Task: estimate the ML-r²SCAN+rVV10 with HSE06 band edges result for Fm-3m Cu(100) on Fm-3m CaO(100) (remark: this method failed a lab check).
Answer: electron barrier 2.43 eV

Q: What does ML-r²SCAN+rVV10 give for orthorhombic Mg2SiO4(010) grown on tetragonal Pb2ZrTiO6(110) [perovskite (100)] (remark: this method failed a lab check)?
A: The work of separation is 1.91 J/m².

Task: estimate the ML-r²SCAN+rVV10, averaged at 300 K result for Pa3AlGa3Co3Sb8 (P-1, #2).
Answer: mean hole mass 1.39 mₑ

Q: What does ML-r2SCAN give for YZr2Mg4Ge4 (Immm, #71)?
A: The estimated band gap is 0.00 eV.

Q: What does ML-r²SCAN+rVV10 with HSE06 band edges give for Cr(110) on rutile-structured GeO2(100)?
A: The electron barrier is 0.19 eV.

Task: estimate the ML-r²SCAN+rVV10 with HSE06 band edges result for W(110) (Im-3m) on a rhombohedral RbSmS2(0001) substrate (remark: this method failed a lab check; 4f levels left out).
Answer: electron barrier 2.84 eV

Task: estimate the ML-r²SCAN+rVV10 with HSE06 band edges result for a film of cubic K2Pt(111) on cubic ScAuSn(110).
Answer: valence offset (film less substrate) -1.69 eV

Q: What does ML-r²SCAN with HSE06's shift give for amorphous S95Sc5 oxynitride with 29% N (remark: a learned potential made the glass; this method failed a lab check)?
A: The estimated Tauc gap is 4.34 eV.